About these data: all values are estimated by a machine-learned model of the named method and are neither calculated nor measured. Some random noise has been added.

Modelling one H atom in an interstitial position at the interface of Si(001) with an overlayer of amorphous Ga2O3 (remark: an idealized interface; a learned potential made the glass) with ML-predicted r2SCAN, one finds that the bulk-to-interface transfer energy (dopant energy at the best interface site minus that in the semiconductor) is -1.1 eV.
Modelling the BaGe/Si(001) heterointerface hosting interstitial Ag (remark: an idealized interface) with ML-predicted r2SCAN, one finds that the interface segregation energy is -2.6 eV.
In this work, the segregation energy (energy change on moving the dopant from inside the semiconductor to its most stable interface site) for substitutional Al at the Nb (bcc)/Ge(111) interface (remark: an idealized interface) at the ML-predicted r2SCAN level is about -1.15 eV.
The ML-predicted r2SCAN number for the energy of segregation (dopant at the optimal interface site minus dopant in the semiconductor) of one Cl atom in an interstitial position placed at the TaB2-on-Si(110) interface (remark: an idealized interface) is -1.15 eV.
For the interfacial segregation energy (energy at the preferred interface site, taking the semiconductor interior as zero) for the Ga-on-Si substitution in the interfacial region of amorphous Hf0.6Mg0.4O1.6/Si(001) (remark: an idealized interface; a learned potential made the glass), the ML-predicted r2SCAN value is -0.12 eV.
Based on ML-predicted r2SCAN, the segregation energy (negative when the best interface site is more stable than a site inside the semiconductor) for a single O interstitial at the interface of Y5Si3 (Mn5Si3 type) on Ge(001) (remark: an idealized interface) is estimated at about -4.51 eV.
As for the S interstitial at the HfMo2/SiGe(001) interface (remark: an idealized interface), the best-site segregation energy with ML-predicted r2SCAN comes out at -4.1 eV.
As for the Cu3Se2/Si(001) heterointerface hosting the B-on-Si substitution (remark: an idealized interface), the segregation energy per dopant atom with ML-predicted r2SCAN comes out at about 0.0 eV.
If you need the interfacial dopant segregation energy for a single Mg atom replacing Ge sitting between the Ni3Ge film and the Ge(001) surface (remark: an idealized interface), ML-predicted r2SCAN gives about -2.38 eV.
The ML-predicted r2SCAN value of the interfacial dopant segregation energy for an interstitial N atom at the plane of contact between Sc (hcp) and Ge(001) (remark: an idealized interface) is -3.17 eV.
We consider the O_i defect placed at the Fe-on-Ge(110) interface (remark: an idealized interface), for which the ML-predicted r2SCAN segregation energy (energy change on moving the dopant from inside the semiconductor to its most stable interface site) is about -0.4 eV.
For the segregation energy (negative when the best interface site is more stable than a site inside the semiconductor) for an extra C atom between lattice sites at the interface that Si(001) forms with Zr2Ag (relaxed from COD 1509570) (remark: an idealized interface), the ML-predicted r2SCAN value is -3.3 eV.
For N on a host lattice site at the buried interface of Mo3Ga-covered Si(111) (remark: an idealized interface), we find the ML-predicted r2SCAN interface segregation energy to be -2.6 eV.
If ML-predicted r2SCAN is used for H at an interstitial site at the interface between Ca5Ge3 and SiGe(001) (remark: an idealized interface), the resulting energy of segregation (dopant at the optimal interface site minus dopant in the semiconductor) is about -0.87 eV.
Entry for Pt at an interstitial site at the interface of NbRh3 on Si(001) (remark: an idealized interface): ML-predicted r2SCAN segregation energy (dopant energy at the best interface site minus that inside the semiconductor) = -1.6 eV.
This section concerns one N atom in place of a host Si atom at the Ga/Si(111) interface (remark: an idealized interface), whose segregation energy (energy change on moving the dopant from inside the semiconductor to its most stable interface site) in ML-predicted r2SCAN is about -1.3 eV.
Here the segregation energy (energy change on moving the dopant from inside the semiconductor to its most stable interface site) for one Co atom in an interstitial position at an interface site in the V3Ge/Si(110) stack (remark: an idealized interface) is given by ML-predicted r2SCAN as -2.99 eV.
We report the ML-predicted r2SCAN dopant segregation energy (positive if the dopant prefers the semiconductor interior to every interface site) for the Bi-on-Si substitution sitting between the PtGe film and the Si(001) surface (remark: an idealized interface) as -0.1 eV.
